VZnTeAuO8 (P-6m2) was studied in ML-r²SCAN, where its effective mass of electrons equals 1.9 m_e.
Within ML-r²SCAN+U, monoclinic Y2CoAuO6 (P2_1/c) is found to have an effective mass of electrons of 2.4 m_e.
Within ML-r²SCAN+rVV10, rhombohedral K5Na3I8 (R-3m) is found to have an effective mass of electrons of 0.3 m_e.
Within ML-r²SCAN, Mg2Ga3Cu3Te3Se5 (P-1) is found to have an effective mass of electrons of 0.14 m_e.
Within ML-r²SCAN, hexagonal Nd3BeFeS7 (P6_3) is found to have an effective mass of electrons of 8 m_e.
trigonal Au2InAlO4 (P-3m1) was studied in ML-r²SCAN, where its effective mass of electrons equals 0.5 m_e.
orthorhombic KTlTcF6 (Fddd) was studied in ML-r²SCAN, where its effective mass of electrons equals 23 m_e.
Within ML-r²SCAN+rVV10, triclinic C20H24As2Cl2O4Se4 (P-1) is found to have an effective mass of electrons of 4 m_e.
Within ML-r²SCAN+rVV10, orthorhombic CuScP2Br4 (Ccce) is found to have an effective mass of electrons of 3 m_e.
triclinic PbHg3CdZn4Si3O16 (P1) was studied in ML-r²SCAN, without spin-orbit coupling, over all directions, where its effective mass of electrons equals 0.4 m_e.
orthorhombic Cu3TaSe2S2 (Pmn2_1) was studied in ML-r²SCAN, where its effective mass of electrons equals 1.3 m_e.
Within ML-r²SCAN, tetragonal LaCaSbO (P4/nmm) is found to have an effective mass of electrons of 0.4 m_e.
monoclinic H2SeBr6 (C2/c) was studied in ML-r²SCAN+rVV10, where its effective mass of electrons equals 1.9 m_e.
Within ML-r²SCAN+rVV10, Cs3K2AuSb2 (R-3m) is found to have an effective mass of electrons of 0.3 m_e.
Within ML-HSE06 with spin-orbit coupling where it matters, trigonal Li2Y3SnAs3S9 (P-3) is found to have an effective mass of electrons of 0.5 m_e.
Within ML-r²SCAN+rVV10, tetragonal Ba2BrCl3 (P-4m2) is found to have an effective mass of electrons of 0.6 m_e.
Within ML-r²SCAN+rVV10, orthorhombic Tl2ZnBr3F (Amm2) is found to have an effective mass of electrons of 0.5 m_e.
rhombohedral CsSrAsS4 (R-3m) was studied in ML-r²SCAN, where its effective mass of electrons equals 0.8 m_e.
BaLiAs (I41md) was studied in ML-r²SCAN+rVV10, where its effective mass of electrons equals 0.4 m_e.
Within ML-r²SCAN+rVV10, C11H12Cl2Br2OSe2 (P-1) is found to have an effective mass of electrons of 4 m_e.
Within ML-r²SCAN, trigonal Ba3CaHf4In2Ga4O21 (P3) is found to have an effective mass of electrons of 0.4 m_e.
hexagonal CsTlBeI4 (P-6m2) was studied in ML-r²SCAN+rVV10, where its effective mass of electrons equals 0.8 m_e.
Within ML-r²SCAN+rVV10, Ga2SnPbBr2O8 (P21/c) is found to have an effective mass of electrons of 0.9 m_e.
Within ML-r²SCAN+U, BaV2In3O10 (Fd-3m) is found to have an effective mass of electrons of 4 m_e.